Surrogate-model predictions

At the ML-predicted r2SCAN+rVV10 level, hexagonal Ru(10-10)/tetragonal TaO2(110) shows an interface separation energy of 2.4 J/m². At the ML-predicted r2SCAN+rVV10 level, tetragonal InGaSb2(100) [zincblende (110)]/cubic SrS(100) shows an interface separation energy of 0.5 J/m². According to ML-predicted r2SCAN+rVV10, rhombohedral RbNdSe2(0001)/tetragonal CuPN2(100) has an interface separation energy of 0.8 J/m². According to ML-predicted r2SCAN+rVV10, cubic Ag(110)/hexagonal Zr5Al3C(0001) has an interface separation energy of 2.6 J/m². At the ML-predicted r2SCAN+rVV10 level, hexagonal Zr(10-10)/tetragonal MoB(001) shows an interface separation energy of 4.6 J/m². According to ML-predicted r2SCAN+rVV10, tetragonal CoPt(001)/tetragonal Nb5Se4(110) has an interface separation energy of 2.6 J/m². According to ML-predicted r2SCAN+rVV10, orthorhombic Bi2TeO6(010)/cubic Mg2Si(111) has an interface separation energy of 1.8 J/m². At the ML-predicted r2SCAN+rVV10 level, cubic Ir(110)/cubic Y2C3(110) shows an interface separation energy of 4.2 J/m².